Surrogate-model predictions

## monoclinic HfO2, Y on Hf's site next to interstitial Ni
ML-estimated HSE06 results
binding energy of the pair in charge state -3: -0.09 eV

## wurtzite GaN, Cl_N-Re_Ga complex
ML-estimated HSE06 results
defect-pair binding energy for Cl_N(+2) + Re_Ga(0) → Cl_N–Re_Ga(+2): 0.49 eV

## 4H-SiC, phosphorus in place of one carbon atom next to an extra, interstitial copper atom
ML-HSE06 results
binding energy (positive if they attract) (between neutral defects): 1.28 eV